Surrogate-model predictions

Within ML-estimated r2SCAN+rVV10, the zirconium monotelluride (10-11)/scandium(III) sulfide (001) interface (remark: this method failed a lab check: work of separation) is found to have a work per unit area to separate the interface into two free surfaces of 1.92 J m-2. the zirconium carbide (100)/ScPdSb(100) interface was studied in ML-estimated r2SCAN+rVV10 (remark: this method failed a lab check: work of separation), where its work per unit area to separate the interface into two free surfaces equals 1.4 J m-2. the CaTi2O4(021)/niobium arsenide (001) interface was studied in ML-estimated r2SCAN+rVV10, where its work per unit area to separate the interface into two free surfaces equals 3.27 J m-2. Within ML-estimated r2SCAN+rVV10, the FeNi3(100)/magnesium bismuthate (100) interface (remark: this method failed a lab check: work of separation) is found to have a work per unit area to separate the interface into two free surfaces of 3.97 J m-2.